formula & symmetry & system & functional & remark & result \\
\hline
ZnMgS$_{2}$ & P4$_{1}$2$_{1}$2 & Mg antisite on the Zn site & ML-r²SCAN with HSE06 band edges & further charges may be stable & (+/0) defect level above the top of the valence band 0.1 eV \\
Ga$_{2}$Pt$_{4}$Y$_{3}$(11$\bar{2}$) & C2/m & - & ML-r²SCAN & - & work function 3.6 eV \\